Machine-learning estimates, not calculations

ML-predicted HSE06 run on hafnon, HfSiO4, Te(O) diffusing via V(O) in the 0 charge state finished: rate-limiting migration barrier = 4.63 eV
surrogate r2SCAN run on silicon, vacancy-assisted Zn on Si sites (with V_Si) carrying total charge 0 finished: long-range migration barrier = 1.42 eV
ML-predicted r2SCAN run on wurtzite AlN (space group P6₃mc, hexagonal), vanadium hopping between interstitial positions, q=+1 finished: migration barrier = 2.37 eV
surrogate HSE06 run on β-Ga2O3 (space group C2/m), complex of As at a Ga site and a Ga_i interstitial finished: energy lowering upon pairing, As_Ga(0) + Ga_i(+1) + 2 e⁻ → As_Ga–Ga_i(-1) = 1.1 eV